Task: estimate the ML-evGW0 result for Ca4In2Te5 [R-3m].
Answer: estimated band gap 1.38 eV

Task: estimate the ML-r²SCAN+rVV10 result for monoclinic AlCsS$_2$ [C2/c].
Answer: electron band mass 0.41 m0

Task: estimate the ML-r²SCAN+rVV10 with HSE06 band edges result for TiSb$_2$(101) on a cubic GeTe(111) substrate (remark: this method failed a lab check).
Answer: n-type Schottky barrier 0.35 eV

Task: estimate the ML-DFT (r2SCAN) result for triclinic Cr$_2$NaTe$_4$ [P$\bar{1}$].
Answer: formation energy per atom -0.58 eV/atom